Surrogate-model predictions

beta-Ga2O3 [C2/m], nearest-neighbor pair of a missing gallium atom and tantalum replacing a gallium atom
functional: estimated HSE06
remark: shallow levels aren't counted
transition level above valence band (0/-1): 1.51 eV

baddeleyite-type HfO2, nearest-neighbor pair of Nb substituting for Hf and substitutional Nb on the Hf sublattice
functional: ML-estimated HSE06
remark: shallow levels aren't counted
transition level above valence band (-1/-2): 4.8 eV

rock-salt MgO, Ga_Mg substitution next to Sc on the Mg site
functional: ML-predicted HSE06
remark: shallow levels aren't counted
transition level above valence band (+2/0): 5.14 eV

sinoite (Si2N2O), nearest-neighbor pair of a C interstitial and Fe substituting for Si
functional: ML-predicted HSE06
remark: shallow levels aren't counted
-1/-2 ionization level above the VBM: 4.68 eV

zinc-blende ZnSe, complex of La on the Zn sublattice and Cl occupying one Se site at nearest-neighbour separation
functional: ML-predicted HSE06
remark: shallow levels aren't counted
+2/0 level, VBM-referenced: 2.21 eV

α-quartz SiO2, substitutional P on the O site next to N on the O sublattice
functional: ML-predicted HSE06
remark: shallow levels aren't counted
+3/+2 level relative to the VBM: 0.44 eV

Hf0.5Zr0.5O2 in hafnia's polar orthorhombic form, with Hf and Zr in alternate (001) planes, nearest-neighbour pair of an empty Zr lattice site and the Cu_Hf substitutional defect
functional: estimated HSE06
remark: shallow levels aren't counted
transition level above valence band (0/-1): 0.98 eV

InGaZnO4 [P2/m], complex of Cd on the In site and Fe replacing a Zn atom, an ordered alloy
functional: ML-HSE06
remark: shallow levels aren't counted
thermodynamic 0/-1 level above the valence band: 2.54 eV

tetragonal rutile SnO2, Ca on the Sn site next to a F_O substitution
functional: ML-predicted HSE06
remark: shallow levels aren't counted
E(0/-1) − E_VBM: 0.91 eV

wurtzite ZnO, complex of a Ga_O substitution and Li substituting for Zn
functional: estimated HSE06
remark: shallow levels aren't counted
energy of the +4/+2 transition above the valence band top: 0.46 eV

β-Si3N4, Se on N's site next to a vacancy of Si
functional: surrogate HSE06
remark: shallow levels aren't counted
transition level above valence band (+1/0): 0.61 eV

silicon, F at an interstitial site adjacent to the Na_i defect
functional: ML-estimated HSE06
remark: shallow levels aren't counted
position of the +2/0 level above the VBM: 0.32 eV

rutile GeO2 [P42/mnm], nearest-neighbour pair of one Mn atom in an interstitial position and one C atom in place of a host O atom
functional: ML-predicted HSE06
remark: shallow levels aren't counted
transition level above valence band (+7/+5): 0.33 eV

anatase TiO2, interstitial Li atom and the N_i defect on neighbouring sites
functional: ML-predicted HSE06
remark: shallow levels aren't counted
energy of the +1/0 transition above the valence band top: 2.38 eV

zinc-blende AlAs, Sb on Al's site next to Sc on Al's site
functional: ML-predicted HSE06
remark: shallow levels aren't counted
+2/+1 thermodynamic level (from VBM): 1.05 eV

wurtzite AlN [P63mc], Nb_Al-Y_Al pair
functional: surrogate HSE06
remark: shallow levels aren't counted
transition level above valence band (+1/0): 3.79 eV

litharge-type SnO, nearest-neighbor pair of W substituting for Sn and Cl substituting for O
functional: estimated HSE06
remark: shallow levels aren't counted
(+3/+1) level measured from the valence band maximum: 0.17 eV

alpha-Al2O3, K on Al's site next to Mn on Al's site
functional: surrogate HSE06
remark: shallow levels aren't counted
location of ε(-1/-2) above the valence band edge: 3.16 eV

fluorite CeO2, nearest-neighbour pair of the O vacancy and the O vacancy
functional: surrogate HSE06
remark: shallow levels aren't counted
+1/0 ionization level above the VBM: 3.03 eV

4H-SiC, Lu occupying one C site directly beside N at an interstitial site
functional: surrogate HSE06
remark: shallow levels aren't counted
transition level for +3/+2 relative to the VBM: 0.24 eV

monoclinic ZrO2, nearest-neighbor pair of silicon substituting for zirconium and substitutional beryllium on the zirconium sublattice
functional: ML-estimated HSE06
remark: shallow levels aren't counted
location of ε(-2/-3) above the valence band edge: 5.11 eV

c-BN, one Mg atom in place of a host B atom next to Sb on the B sublattice
functional: surrogate HSE06
remark: shallow levels aren't counted
+1/0 level, VBM-referenced: 4.38 eV

2H-MoS2, nearest-neighbor pair of Ti on the Mo site and Ga at a Mo site
functional: ML-estimated HSE06
remark: shallow levels aren't counted
energy of the -1/-2 transition above the valence band top: 0.51 eV

wurtzite BeO [P6$_3$mc], complex formed by an In substitutional on Be and an interstitial vanadium atom
functional: ML-predicted HSE06 hybrid DFT
remark: shallow levels aren't counted
ε(+/0) − E$_v$: 6.43 eV